Machine-learning estimates, not calculations

We ran ML-estimated r²SCAN+rVV10 on the VN(100) (Fm-3m)/Mo2C(101) (Pbcn) interface and found that its work of separation (WoS) is 3.27 J/m².

When the CoSi(100) (P2_13)/ThRh3(100) (Pm-3m) interface is calculated with ML-estimated r²SCAN+rVV10, the work of separation (WoS) is 4.57 J/m².

When the NbPd3(112) (I4/mmm)/LaRh2(110) (Fd-3m) interface is calculated with ML-estimated r²SCAN+rVV10, the work of separation (WoS) is 3.42 J/m².

We ran ML-estimated r²SCAN+rVV10 on the Sb2Se3(100) (Pnma)/SrWO4(001) (I4_1/a) interface and found that its work of separation (WoS) is 0.27 J/m².

We ran ML-estimated r²SCAN+rVV10 on the Ti3B4(001) (Immm)/Al(110) (Fm-3m) interface and found that its work of separation (WoS) is 3.02 J/m².

When Pnma YF3(010) on C2221 Y3TaO7(110) is calculated with ML-estimated r²SCAN+rVV10, the work of separation (WoS) is 1.49 J/m².

We ran ML-estimated r²SCAN+rVV10 on the TaC(100) (Fm-3m)/In(001) (I4/mmm) interface and found that its work of separation (WoS) is 1.12 J/m².

When the YIr2(110) (Fd-3m)/Th(110) (Fm-3m) interface is calculated with ML-estimated r²SCAN+rVV10, the work of separation (WoS) is 4.24 J/m².

We ran ML-estimated r²SCAN+rVV10 on I4/mmm Pt2Si(100) on Fm-3m Ni(110) and found that its work of separation (WoS) is 3.57 J/m².

When the Ru7B3(10-10) (P6_3mc)/TaAs(001) (I4_1md) interface is calculated with ML-estimated r²SCAN+rVV10, the work of separation (WoS) is 5.48 J/m².

We ran ML-estimated r²SCAN+rVV10 on P-3m1 Ge2Sb2Te5(0001) on P63mc CdS(0001)B and found that its work of separation (WoS) is 0.4 J/m².

When Fm-3m Ir2P(111) on Pnma LaYO3(110) is calculated with ML-estimated r²SCAN+rVV10 (remark: this method failed a lab check: work of separation), the work of separation (WoS) is 1.27 J/m².